ML-DFT (r2SCAN) predicts that the (100) surface of W$_{3}$TiHf$_{3}$N in I4$_{1}$32 has a work function of 3.7 eV.